Neural-network predictions for possibly hypothetical materials.

crystal, space group, method, highest spin moment in any atom-centred sphere [μB]
CrGeSe3, P21/m, ML-r2SCAN+rVV10, 2.86
Cu2SrO3, No. 59, ML-r2SCAN+U, 0.56
FeTiO4, No. 1, ML-r2SCAN+rVV10, 3.51
Ti3Fe2TaSi3, No. 38, ML-r²SCAN, 2.04
Fe(VO)2(GeO4)2, No. 14, ML-r2SCAN+U, 3.51
SrCo2Si2, No. 139, ML-r²SCAN, 0.53
CuMgF6, I4/mmm, ML-r²SCAN, 0.60
Ni2MnF6, No. 136, ML-r2SCAN+U, 4.19